* CaRh2O4 in Pbcm: ML-r2SCAN, quasi-harmonic to first order mean linear thermal expansion coefficient at 300 K from r2SCAN 7 10⁻⁶/K
* B2Fe3Ni in Fmm2, orthorhombic: ML-r2SCAN, quasi-harmonic to first order mean linear thermal expansion coefficient at 300 K from r2SCAN 9 10⁻⁶/K
* CoMg in P4/nmm, tetragonal: ML-r2SCAN, quasi-harmonic to first order mean linear thermal expansion coefficient at 300 K from r2SCAN 15 10⁻⁶/K
* C10H12MnN2O8S2 in P2_1/c, monoclinic: ML-r2SCAN meta-GGA average linear thermal expansion coefficient at 300 K 17 10⁻⁶/K
* Ru7Ti in Fm-3m, cubic: ML-r2SCAN meta-GGA average linear thermal expansion coefficient at 300 K 7 10⁻⁶/K
* Ir2O9Ra3W in Pmc2_1, orthorhombic: ML-r2SCAN meta-GGA average linear thermal expansion coefficient at 300 K 9 10⁻⁶/K
* VPt6Ag in P312: ML-r2SCAN meta-GGA average linear thermal expansion coefficient at 300 K 10 10⁻⁶/K
* Be5Sb2Te4 in I4_1/amd, tetragonal: ML-r2SCAN meta-GGA average linear thermal expansion coefficient at 300 K 8 10⁻⁶/K
* Sr3CaAgPd2 in R-3m: ML-r2SCAN, quasi-harmonic to first order mean linear thermal expansion coefficient at 300 K from r2SCAN 18 10⁻⁶/K
* C5Co6Mo8Y2 in P3m1, trigonal: ML-r2SCAN meta-GGA average linear thermal expansion coefficient at 300 K 7 10⁻⁶/K
* As2P3Sb2Se in Fmmm, orthorhombic: ML-r2SCAN+rVV10, quasi-harmonic to first order mean linear thermal expansion coefficient at 300 K from r2SCAN 14 10⁻⁶/K
* Be2La4Li2NiO10 in Cmc2_1, orthorhombic: ML-r2SCAN, quasi-harmonic to first order mean linear thermal expansion coefficient at 300 K from r2SCAN 13 10⁻⁶/K
* As2O3S4Sr3 in P6_3, hexagonal: ML-r2SCAN meta-GGA average linear thermal expansion coefficient at 300 K 15 10⁻⁶/K
* orthorhombic Ni3Sb: ML-r2SCAN, quasi-harmonic to first order mean linear thermal expansion coefficient at 300 K from r2SCAN 14 10⁻⁶/K
* Ga2Ti in Cmcm, orthorhombic: ML-r2SCAN meta-GGA average linear thermal expansion coefficient at 300 K 13 10⁻⁶/K
* BaGeN2 in I-42d: ML-r2SCAN meta-GGA average linear thermal expansion coefficient at 300 K 8 10⁻⁶/K